Estimates, from a fitted model

# ML-estimated formation enthalpy per atom [eV/atom]; ML-estimated volume per atom [Å³]
Ho4Co5Po3, -0.61 20.6
K4NpO5, -2.4 17.87
Li2O7U2, -3.1 12.61
UNiO3, -2.7 11.73
KNa2YUF12, -3.6 14.93
U2Al3, -0.28 20.5
Sc6UO12, -3.8 12.00
BaPuS3, -2.1 26.2
plutonium ditelluride (PuTe2), -1.2 28.8
Br5Np, -1.3 33.4
B3Np2 (Ia-3), -0.47 12.58
PoS2, -0.05 25.9
PaTi8O8, -2.7 11.33
Th6Al4AgSn, -0.49 26.2
Th5Ge3, -0.77 26.9
Tm4ThGeO10, -3.7 13.63
U5Pb4, -0.14 27.5
Cs2KPuCl6 (Fm-3m), -2.4 35.6
Rb2PuNaCl6, -2.3 31.0
Rb2U7, 0.17 33.2
Br3Pu, -2.0 29.3
ThEr, -0.05 31.8
Na4U2AlOF17, -3.4 13.97